Predictions of a model fitted to DFT for known or invented materials (not simulated directly)

With ML-r2SCAN meta-GGA, we obtain for amorphous Ni₀.₃₆Fe₀.₂₉Ta₀.₁₂Si₀.₂₃ alloy (remark: a learned potential made the glass) a per-atom formation energy of -0.2 eV per atom.
With ML-r2SCAN+rVV10, we obtain for a-Si₀.₄₂Ca₀.₂₄Ti₀.₂₂La₀.₁₂O₁.₇ (remark: a learned potential made the glass) a per-atom formation energy of -3.3 eV per atom.
With ML-r2SCAN+rVV10, we obtain for a-B₀.₁₆C₀.₈₄ (3.020 g/cm3) (remark: a learned potential made the glass) a per-atom formation energy of 0.6 eV per atom.
Calculations on amorphous Ti81Zn19 oxide with ML-r2SCAN+rVV10 (remark: a learned potential made the glass) yield a per-atom formation energy of -3.1 eV per atom.
Calculations on amorphous Mg57Si39Al4 with ML-r2SCAN meta-GGA (remark: a learned potential made the glass) yield a per-atom formation energy of 0.0 eV per atom.
Calculations on amorphous Co₀.₅₉Zr₀.₃₂P₀.₀₉ alloy with ML-r2SCAN meta-GGA (remark: a learned potential made the glass) yield a per-atom formation energy of -0.3 eV per atom.
With ML-r2SCAN+rVV10, we obtain for a-Zr₀.₆₄Lu₀.₂La₀.₀₈Y₀.₀₈O₁.₈₂ (remark: a learned potential made the glass) a per-atom formation energy of -3.7 eV per atom.
With ML-r2SCAN meta-GGA, we obtain for amorphous Mo₀.₆₂W₀.₂Fe₀.₁₈ alloy (remark: a learned potential made the glass) a per-atom formation energy of 0.4 eV per atom.
Calculations on amorphous Si38Al37Sr25 oxide with ML-r2SCAN+rVV10 (remark: a learned potential made the glass) yield a per-atom formation energy of -3.2 eV per atom.
Calculations on amorphous Si84Y16 oxynitride with 44% N with ML-r2SCAN+rVV10 (remark: a learned potential made the glass) yield a per-atom formation energy of -2.2 eV per atom.
With ML-r2SCAN+rVV10, we obtain for a-Hf₀.₉₈Si₀.₀₂O₂ (remark: a learned potential made the glass) a per-atom formation energy of -3.7 eV per atom.
Calculations on a-Zn₀.₄₈Ga₀.₄₁Si₀.₁₁O₁.₃₁₅ with ML-r2SCAN+rVV10 (remark: a learned potential made the glass) yield a per-atom formation energy of -2.0 eV per atom.
With ML-r2SCAN+rVV10, we obtain for amorphous silicon aluminum oxynitride (Al/(Si+Al) = 0.18, N/(N+O) = 0.72) (remark: a learned potential made the glass) a per-atom formation energy of -1.6 eV per atom.
With ML-r2SCAN+rVV10, we obtain for amorphous Si58Zr27B15 oxynitride with 16% N (remark: a learned potential made the glass) a per-atom formation energy of -2.7 eV per atom.
Calculations on amorphous Ge5Ga3Te92 with ML-r2SCAN+rVV10 (remark: a learned potential made the glass) yield a per-atom formation energy of 0.1 eV per atom.
With ML-r2SCAN+rVV10, we obtain for amorphous lead magnesium oxynitride (Mg/(Pb+Mg) = 0.32, N/(N+O) = 0.5) (remark: a learned potential made the glass) a per-atom formation energy of -1.0 eV per atom.
With ML-r2SCAN meta-GGA, we obtain for a-Mo₀.₂₆W₀.₁₃Si₀.₁₆B₀.₄₅ (remark: a learned potential made the glass) a per-atom formation energy of 0.0 eV per atom.
With ML-r2SCAN+rVV10, we obtain for a-Ge₀.₆₃Si₀.₀₆Sb₀.₁₁Te₀.₂ (remark: a learned potential made the glass) a per-atom formation energy of 0.1 eV per atom.
With ML-r2SCAN+rVV10, we obtain for a-Hf₀.₅₃Si₀.₂₆Nb₀.₁₃La₀.₀₈O₂.₀₂₅ (remark: a learned potential made the glass) a per-atom formation energy of -3.4 eV per atom.
With ML-r2SCAN+rVV10, we obtain for amorphous silicon aluminum zirconium oxynitride (Al/(Si+Al+Zr) = 0.17, Zr/(Si+Al+Zr) = 0.15, N/(N+O) = 0.38) (remark: a learned potential made the glass) a per-atom formation energy of -2.3 eV per atom.
With ML-r2SCAN+rVV10, we obtain for a-Hf₀.₇₂Y₀.₁₇La₀.₁₁O₁.₈₆ (remark: a learned potential made the glass) a per-atom formation energy of -3.8 eV per atom.
With ML-r2SCAN+rVV10, we obtain for a-Ga₀.₃₁Te₀.₃₈Se₀.₃₁ (remark: a learned potential made the glass) a per-atom formation energy of -0.3 eV per atom.
Calculations on a-Si₀.₂₂As₀.₂₂Te₀.₅₃Se₀.₀₃ with ML-r2SCAN+rVV10 (remark: a learned potential made the glass) yield a per-atom formation energy of 0.0 eV per atom.
Calculations on amorphous silicon scandium oxynitride (Sc/(Si+Sc) = 0.19, N/(N+O) = 0.23) with ML-r2SCAN+rVV10 (remark: a learned potential made the glass) yield a per-atom formation energy of -2.6 eV per atom.